Q: What does an ML model of a dielectric-dependent hybrid with spin–orbit coupling give for the CaSnO₃/LaₓY₁₋ₓScO₃ (x = 0.5) heterojunction, (001) orientation, at the in-plane lattice constant of SrHf₀.₂₅Ti₀.₇₅O₃ (remark: this method failed a lab check)?
A: The ΔE_c (La₀.₅Y₀.₅ScO₃ relative to CaSnO₃) is 2.28 eV.

Task: estimate the ML model of a dielectric-dependent hybrid with spin–orbit coupling result for the β-Al₀.₇₅In₀.₅Ga₀.₇₅O₃/β-(InₓGa₁₋ₓ)₂O₃ (x = 0.125) heterojunction, (2̄01) orientation, at the in-plane lattice constant of β-Al₀.₇₅In₀.₂₅GaO₃ (remark: this method failed a lab check).
Answer: ΔE_c (β-In₀.₂₅Ga₁.₇₅O₃ relative to β-Al₀.₇₅In₀.₅Ga₀.₇₅O₃) -0.25 eV

Task: estimate the ML model of a dielectric-dependent hybrid with spin–orbit coupling result for the LaScO₃/PbTiO₃ heterojunction, (001) orientation, at the in-plane lattice constant of YScO₃ (remark: this method failed a lab check).
Answer: ΔE_c (PbTiO₃ relative to LaScO₃) -2.77 eV

Q: What does an ML model of a dielectric-dependent hybrid with spin–orbit coupling give for the AgNbO₃/KNbO₃ heterojunction, (001) orientation, at the in-plane lattice constant of Ba₀.₅Sr₀.₅TiO₃ (remark: this method failed a lab check)?
A: The ΔE_c (KNbO₃ relative to AgNbO₃) is -0.02 eV.

Q: What does an ML model of a dielectric-dependent hybrid with spin–orbit coupling give for the AgNbO₃/AgTaO₃ heterojunction, (001) orientation, at the in-plane lattice constant of SrHf₀.₂₅Sn₀.₇₅O₃ (remark: this method failed a lab check)?
A: The ΔE_c (AgTaO₃ relative to AgNbO₃) is 0.80 eV.

Task: estimate the ML model of a dielectric-dependent hybrid with spin–orbit coupling result for the β-Al₀.₅In₀.₂₅Ga₁.₂₅O₃/β-Al₁.₅In₀.₂₅Ga₀.₂₅O₃ heterojunction, (001) orientation, at the in-plane lattice constant of β-Al₁.₂₅In₀.₅Ga₀.₂₅O₃ (remark: this method failed a lab check).
Answer: ΔE_c (β-Al₁.₅In₀.₂₅Ga₀.₂₅O₃ relative to β-Al₀.₅In₀.₂₅Ga₁.₂₅O₃) 0.65 eV

Q: What does an ML model of a dielectric-dependent hybrid with spin–orbit coupling give for the LaLuₓY₁₋ₓO₃ (x = 0.75)/PbTiO₃ heterojunction, (001) orientation, at the in-plane lattice constant of SrTiO₃ (remark: this method failed a lab check)?
A: The ΔE_c (PbTiO₃ relative to LaLu₀.₇₅Y₀.₂₅O₃) is -3.49 eV.

Task: estimate the ML model of a dielectric-dependent hybrid with spin–orbit coupling result for the β-(AlₓGa₁₋ₓ)₂O₃ (x = 0.625)/β-Al₀.₂₅In₀.₂₅Ga₁.₅O₃ heterojunction, (010) orientation, at the in-plane lattice constant of β-Al₁.₅In₀.₅O₃ (remark: this method failed a lab check).
Answer: ΔE_c (β-Al₀.₂₅In₀.₂₅Ga₁.₅O₃ relative to β-Al₁.₂₅Ga₀.₇₅O₃) -1.32 eV

Task: estimate the ML model of a dielectric-dependent hybrid with spin–orbit coupling result for the BiScO₃/PbHfO₃ heterojunction, (001) orientation, at the in-plane lattice constant of K₀.₅Ag₀.₅TaO₃ (remark: this method failed a lab check).
Answer: ΔE_c (PbHfO₃ relative to BiScO₃) -0.50 eV

Task: estimate the ML model of a dielectric-dependent hybrid with spin–orbit coupling result for the β-Al₀.₅In₀.₂₅Ga₁.₂₅O₃/β-(AlₓGa₁₋ₓ)₂O₃ (x = 0.625) heterojunction, (001) orientation, at the in-plane lattice constant of β-Al₀.₂₅In₀.₂₅Ga₁.₅O₃ (remark: this method failed a lab check).
Answer: ΔE_c (β-Al₁.₂₅Ga₀.₇₅O₃ relative to β-Al₀.₅In₀.₂₅Ga₁.₂₅O₃) 0.84 eV

Q: What does an ML model of a dielectric-dependent hybrid with spin–orbit coupling give for the CaZrO₃/PbTiO₃ heterojunction, (001) orientation, at the in-plane lattice constant of LaAlO₃ (remark: this method failed a lab check)?
A: The ΔE_c (PbTiO₃ relative to CaZrO₃) is -2.21 eV.

Task: estimate the ML model of a dielectric-dependent hybrid with spin–orbit coupling result for the β-(InₓGa₁₋ₓ)₂O₃ (x = 0.125)/β-(AlₓGa₁₋ₓ)₂O₃ (x = 0.625) heterojunction, (001) orientation, at the in-plane lattice constant of β-Al₀.₅In₀.₂₅Ga₁.₂₅O₃ (remark: this method failed a lab check).
Answer: ΔE_c (β-Al₁.₂₅Ga₀.₇₅O₃ relative to β-In₀.₂₅Ga₁.₇₅O₃) 1.21 eV

Q: What does an ML model of a dielectric-dependent hybrid with spin–orbit coupling give for the β-AlₓIn₁₋ₓGaO₃ (x = 0.75)/β-Al₀.₅In₀.₂₅Ga₁.₂₅O₃ heterojunction, (2̄01) orientation, at the in-plane lattice constant of β-Al₀.₇₅Ga₁.₂₅O₃ (remark: this method failed a lab check)?
A: The ΔE_c (β-Al₀.₅In₀.₂₅Ga₁.₂₅O₃ relative to β-Al₀.₇₅In₀.₂₅GaO₃) is -0.25 eV.

Q: What does an ML model of a dielectric-dependent hybrid with spin–orbit coupling give for the β-AlGaO₃/β-(AlₓGa₁₋ₓ)₂O₃ (x = 0.75) heterojunction, (2̄01) orientation, at the in-plane lattice constant of β-In₀.₂₅Ga₁.₇₅O₃ (remark: this method failed a lab check)?
A: The ΔE_c (β-Al₁.₅Ga₀.₅O₃ relative to β-AlGaO₃) is 0.37 eV.

Task: estimate the ML model of a dielectric-dependent hybrid with spin–orbit coupling result for the β-(AlₓGa₁₋ₓ)₂O₃ (x = 0.375)/β-AlGaO₃ heterojunction, (010) orientation, at the in-plane lattice constant of β-Al₀.₅Ga₁.₅O₃ (remark: this method failed a lab check).
Answer: ΔE_c (β-AlGaO₃ relative to β-Al₀.₇₅Ga₁.₂₅O₃) 0.32 eV

Task: estimate the ML model of a dielectric-dependent hybrid with spin–orbit coupling result for the Sr₀.₅Ca₀.₅Zr₀.₅Ti₀.₅O₃/AgTaₓNb₁₋ₓO₃ (x = 0.5) heterojunction, (001) orientation, at the in-plane lattice constant of Ca₀.₅Pb₀.₅TiO₃ (remark: this method failed a lab check).
Answer: ΔE_c (AgTa₀.₅Nb₀.₅O₃ relative to Sr₀.₅Ca₀.₅Zr₀.₅Ti₀.₅O₃) -1.08 eV

Q: What does an ML model of a dielectric-dependent hybrid with spin–orbit coupling give for the KTaₓSb₁₋ₓO₃ (x = 0.25)/KₓNa₁₋ₓNbO₃ (x = 0.5) heterojunction, (001) orientation, at the in-plane lattice constant of YInO₃ (remark: this method failed a lab check)?
A: The ΔE_c (K₀.₅Na₀.₅NbO₃ relative to KTa₀.₂₅Sb₀.₇₅O₃) is 0.47 eV.

Q: What does an ML model of a dielectric-dependent hybrid with spin–orbit coupling give for the LaAlₓSc₁₋ₓO₃ (x = 0.75)/SrₓPb₁₋ₓHfO₃ (x = 0.5) heterojunction, (001) orientation, at the in-plane lattice constant of LSAT (remark: this method failed a lab check)?
A: The ΔE_c (Sr₀.₅Pb₀.₅HfO₃ relative to LaAl₀.₇₅Sc₀.₂₅O₃) is -1.29 eV.

Q: What does an ML model of a dielectric-dependent hybrid with spin–orbit coupling give for the β-Al₀.₂₅In₀.₅Ga₁.₂₅O₃/β-Al₁.₂₅In₀.₅Ga₀.₂₅O₃ heterojunction, (010) orientation, at the in-plane lattice constant of β-Al₀.₂₅Ga₁.₇₅O₃ (remark: this method failed a lab check)?
A: The ΔE_c (β-Al₁.₂₅In₀.₅Ga₀.₂₅O₃ relative to β-Al₀.₂₅In₀.₅Ga₁.₂₅O₃) is 0.72 eV.

Q: What does an ML model of a dielectric-dependent hybrid with spin–orbit coupling give for the Sr₀.₅Pb₀.₅Zr₀.₂₅Hf₀.₇₅O₃/LaLuO₃ heterojunction, (001) orientation, at the in-plane lattice constant of Ba₀.₅Ca₀.₅Hf₀.₇₅Ge₀.₂₅O₃ (remark: this method failed a lab check)?
A: The ΔE_c (LaLuO₃ relative to Sr₀.₅Pb₀.₅Zr₀.₂₅Hf₀.₇₅O₃) is 2.29 eV.

Task: estimate the ML model of a dielectric-dependent hybrid with spin–orbit coupling result for AgNbO3/LaAl0.75Sc0.25O3 on Ba0.5Sr0.5GeO3(001) (remark: this method failed a lab check).
Answer: ΔE_c (LaAl₀.₇₅Sc₀.₂₅O₃ relative to AgNbO₃) 2.95 eV

Task: estimate the ML model of a dielectric-dependent hybrid with spin–orbit coupling result for the β-Al₁.₅In₀.₂₅Ga₀.₂₅O₃/β-(AlₓGa₁₋ₓ)₂O₃ (x = 0.625) heterojunction, (001) orientation, at the in-plane lattice constant of β-Al₀.₅Ga₁.₅O₃ (remark: this method failed a lab check).
Answer: ΔE_c (β-Al₁.₂₅Ga₀.₇₅O₃ relative to β-Al₁.₅In₀.₂₅Ga₀.₂₅O₃) 0.25 eV

Task: estimate the ML model of a dielectric-dependent hybrid with spin–orbit coupling result for the SrHfO₃/BiScₓLu₁₋ₓO₃ (x = 0.25) heterojunction, (001) orientation, at the in-plane lattice constant of PrScO₃ (remark: this method failed a lab check).
Answer: ΔE_c (BiSc₀.₂₅Lu₀.₇₅O₃ relative to SrHfO₃) -1.45 eV

Q: What does an ML model of a dielectric-dependent hybrid with spin–orbit coupling give for the KₓNa₁₋ₓNbO₃ (x = 0.5)/BaTiO₃ heterojunction, (001) orientation, at the in-plane lattice constant of SrTiO₃ (remark: this method failed a lab check)?
A: The ΔE_c (BaTiO₃ relative to K₀.₅Na₀.₅NbO₃) is 0.46 eV.